| compound | symmetry | system | theory | E_surf [J/m²] |
|---|---|---|---|---|
| (11-26) ordered Sn0.5Si0.5 surface | No. 166 | - | ML-r2SCAN meta-GGA | 0.91 |
| (1 0 0) Ga2Nb2Zr surface | No. 127 | - | ML-r2SCAN meta-GGA | 2.26 |
| Y2Au | Pnma | (010) surface | ML-r2SCAN meta-GGA | 1.20 |
| (1 1 8) AsBr2F surface | No. 141 | - | ML-r2SCAN meta-GGA | 0.03 |
| (1 0 1) InNi6Si surface | No. 123 | - | ML-r2SCAN meta-GGA | 1.98 |
| (1 3 0) AuPb2Pt surface | No. 63 | - | ML-r2SCAN meta-GGA | 0.53 |
| Tl3SiGe2As3O18 | P-1 | (011) surface | ML-r2SCAN meta-GGA | 0.72 |
| (1 1 0) Bi2HfMgNi2 surface | No. 122 | - | ML-r2SCAN meta-GGA | 1.21 |
| (2 1 0) AsBCsNbO6 surface | No. 33 | - | ML-r2SCAN meta-GGA | 0.50 |
| (1 0 0) Lu5Ni3 surface | No. 71 | - | ML-r2SCAN meta-GGA | 1.27 |
| K2Si4O9 (potassium tetrasilicate) | No. 176 | (10-10)-oriented surface | ML-r2SCAN meta-GGA | 1.17 |
| Ta8Co | R-3 | (11-20) surface | ML-r2SCAN meta-GGA | 2.71 |